Surrogate-model predictions

Formula & Functional & Remark & Work of separation [J/m²] \\
\hline
hexagonal Cd(10-11)/cubic CaSe(100) & ML-r²SCAN+rVV10 & this method failed a lab check: work of separation & 0.52 \\
monoclinic Pt$_5$Se$_4$(001)/cubic CsPbF$_3$(100) & ML-r²SCAN+rVV10 & this method failed a lab check: work of separation & 0.43 \\